Crystal, Symmetry, Theory, High-frequency dielectric constant ε_∞ (r2SCAN)
CsBaNbS4, P2_1/m, ML-DFT (r2SCAN), 4.12